PtPdFe4 [F-43m, no. 216] was studied in ML-DFT-r2SCAN, where its logarithmic volume derivative of the magnetic moment equals 0.46. Within ML-r2SCAN+U+rVV10, InFeF3 [I4/mcm, no. 140] is found to have a logarithmic volume derivative of the magnetic moment of 0.05. Within ML-r2SCAN+rVV10, C3H4Cl2CuN2Te [P21/c] is found to have a logarithmic volume derivative of the magnetic moment of 0.07. IrPdCoO6 [P-31c, no. 163] was studied in ML-r2SCAN+U, where its logarithmic volume derivative of the magnetic moment equals 0.28. Within ML-r2SCAN+U, MnCaSiGeO6 [P2/c, no. 13] is found to have a logarithmic volume derivative of the magnetic moment of 0.04. Within ML-DFT-r2SCAN, Zr3MnRu2 [P4/mmm] is found to have a logarithmic volume derivative of the magnetic moment of 1.60. Within ML-DFT-r2SCAN, Ir5Ag [P6/mmm, no. 191] is found to have a logarithmic volume derivative of the magnetic moment of 7.10. BiCu7F12 [R-3, no. 148] was studied in ML-DFT-r2SCAN, where its logarithmic volume derivative of the magnetic moment equals -0.02. Within ML-r2SCAN+U, Ni4SrCs3O12 [P31, no. 144] is found to have a logarithmic volume derivative of the magnetic moment of 0.30. Within ML-r2SCAN+U, MoGaCoO6 [C2/c, no. 15] is found to have a logarithmic volume derivative of the magnetic moment of 0.13. Within ML-DFT-r2SCAN, FeNb8 [I4/mmm, no. 139] is found to have a logarithmic volume derivative of the magnetic moment of 2.72. Within ML-DFT-r2SCAN, Co6Ta2Ra2CN3 [P4mm, no. 99] is found to have a logarithmic volume derivative of the magnetic moment of 1.56. Within ML-r2SCAN+U, Co2Ca3O7 [Cmc21, no. 36] is found to have a logarithmic volume derivative of the magnetic moment of 1.37. Y4Zn2Co6Ni3Pt3 [Amm2] was studied in ML-DFT-r2SCAN, where its logarithmic volume derivative of the magnetic moment equals 0.82. CsCr5Se8 [C2/m] was studied in ML-DFT-r2SCAN, where its logarithmic volume derivative of the magnetic moment equals 0.35. Within ML-r2SCAN+U, MnZn2O4 [Cmmm, no. 65] is found to have a logarithmic volume derivative of the magnetic moment of 0.31.